Surrogate-model predictions

- monoclinic HfZrO₄ (Pc, monoclinic), Ag-Al pair (Ag_Zr–Al_Hf), an ordered alloy: estimated DFT-HSE06 (remark: shallow levels aren't counted) transition level above valence band (-3/-4) 2.11 eV
- Si-I, Ni-Si pair (Niᵢ–Siᵢ): ML-predicted DFT-HSE06 (remark: shallow levels aren't counted) transition level above valence band (0/-1) 1.04 eV
- rhombohedral LaAlO₃ (R3̄c, rhombohedral), Mg-Na pair (Mg_Al–Naᵢ): estimated DFT-HSE06 binding energy (positive if they attract) (Mg_Al(-1) + Na_i(+1) → Mg_Al–Na_i(0)) 0.28 eV
- α-quartz GeO₂, migration of the Y interstitial, +1 charge state: ML-DFT-r2SCAN migration barrier 0.74 eV